# Approximate values from a learned model for materials that may not exist (not calculations)

Ba2CaCo3Sn3 (space group I4/mmm) by ML-DFT-r2SCAN → T_vis of a 10 nm film 36.0 %
In6SnMoPt6 (space group Pmmm) by ML-DFT-r2SCAN → T_vis of a 10 nm film 25.3 %